compound  space group  theory  remark  predicted energy band gap [eV]
orthorhombic Ir3Al10Mn2Ba5  Pmma  ML-r2SCAN meta-GGA  -  0.00
tetragonal ZnSc5  P4/mmm  ML-r2SCAN meta-GGA  -  0.00
Al14CoMo3Ir7  P213  ML-r2SCAN meta-GGA  -  0.00
tetragonal Pt7ZrGe2  I4/mmm  ML-r2SCAN meta-GGA  -  0.00
tetragonal Pd6Ag4In5Sc4Mg  P-4m2  ML-r2SCAN meta-GGA  -  0.00
monoclinic CoFePuSi2  C2  ML-r2SCAN meta-GGA  -  0.00
cubic Au9Ag3V12Zr5O39  Im-3  ML-r²SCAN+U  -  0.08
tetragonal MoRbSbO6  P41  ML-r2SCAN meta-GGA  -  2.72
tetragonal Sn3Al3Ta10O19  I4/mmm  ML-r²SCAN+rVV10  -  0.00
SrNbTe2Cl2F12  P1  ML-r²SCAN+rVV10  -  2.34
triclinic AcSbS4  P-1  ML-r²SCAN+rVV10  -  1.69
rhombohedral InDyBa3S6  R-3c  ML-r²SCAN+rVV10  4f levels left out  2.78
orthorhombic Zn6W5Zr  Immm  ML-r2SCAN meta-GGA  -  0.00
trigonal Mn3TiSc2N6  P3m1  ML-r2SCAN meta-GGA  -  0.00
Sr4Ir8P7  P21/m  ML-r2SCAN meta-GGA  -  0.00
hexagonal Pt2YLa  P63/mcm  ML-r2SCAN meta-GGA  -  0.00